Neural-network predictions for possibly hypothetical materials (not first-principles results):

Calculations on CoSnO3 (space group R-3) (at T = 300 K) with ML-r2SCAN yield an isotopically pure lattice thermal conductivity of 11.3 W/(m K).

With ML-r2SCAN+rVV10, we obtain for a (10-10) slab of Ca2YNi6Zn9 (space group P6/mmm) a work function of 3.57 eV.

With ML-r2SCAN, we obtain for a (100) slab of AgGa3Te5 (space group P213) a surface energy of 0.27 J/m².

Calculations on Mn2ScPtS6 (space group R3) with ML-r2SCAN yield a bulk modulus of 85 GPa.

Calculations on Na2MgSnSe4 (space group C2) with ML-r2SCAN yield an electronic permittivity of 5.10.

Calculations on the zinc oxide/AlxGa1−xN (x = 0.5625) heterojunction (substrate: GaN(10−10)) with ML-HSE06 with spin–orbit coupling (remark: this method failed a lab check) yield an electron barrier from the first layer into the second of 0.94 eV.

Calculations on PClF4 (space group Cmcm) with ML-r2SCAN and r2SCAN+rVV10 yield an electronic permittivity of 2.01.

With ML-r2SCAN, we obtain for Tl3Au5S4 (space group R-3m) an electronic permittivity by r2SCAN of 8.4.

Calculations on an iron/gallium antimonide (100) Schottky contact with ML-r2SCAN with HSE06 band edges (remark: this method failed a lab check) yield an electron barrier of 0.41 eV.

With ML-r2SCAN+rVV10 with HSE06 band edges, we obtain for orthorhombic Cu3Sn(100) on rock-salt lead polonide (100) (remark: this method failed a lab check) an electron barrier of -0.24 eV.

With ML-RPBE, we obtain for the (10-1) surface of La8Ni2C (space group C2/m) an adsorption energy of H by RPBE of -0.75 eV.

Calculations on monolayer PdSe2 on Pb(111) with ML-r2SCAN+rVV10 with HSE06 band edges (remark: this method failed a lab check) yield an electron barrier of 0.66 eV.